ML-r2SCAN gives Ti₂CrCoPt₂Rh₂ (space group P4̄m2) a longitudinal sound velocity v_L of 5.26 km/s. ML-r2SCAN gives lanthanum disilicide (space group P6/mmm) a longitudinal sound velocity v_L of 4.92 km/s.